Provenance: each value below was estimated by a machine-learned model emulating the named method, and none was calculated or measured. Some random noise has been added.

Note on a substitutional Mo impurity at the Sr site next to a substitutional Ru impurity at the Ti site in tetragonal strontium titanium trioxide (I4/mcm, no. 140): binding energy for neutral defects (positive if bound) with ML-estimated HSE06 is 3.14 eV.
For reference, the ML-estimated HSE06 binding energy (positive if they attract) (between neutral defects) for a Sb–Ni defect pair (Sb_O–Ni_i) in fluorite cerium dioxide is 1.64 eV.
ML-estimated HSE06 binding energy (positive if they attract) (between neutral defects) for an antimony-for-boron substitution next to a tantalum-for-boron substitution in zinc-blende boron nitride: -0.43 eV.
ML-estimated HSE06 | an interstitial Cu atom complexed with La on the Ga site in CuAu-type As2GaIn (an ordered alloy) | pairing energy (positive means attraction) for neutral defects | about 0.9 eV
